## BeAl2SiP4 [I-4]
ML-PBEsol results
bulk elastic modulus: 92 GPa